Estimates, from a fitted model

compound | ML-estimated room-temperature thermal conductivity [W/(m K)]
CsTlSe, 0.463
Ag₂SiSe₃, 0.216
CsBrF₂, 0.61
LiAlS₂ (lithium aluminum disulfide), 10.4
NiZr₂S₅, 2.86
As₃Ru, 9.7
KAg₅Te₃, 0.210
GdIrAs, 5.8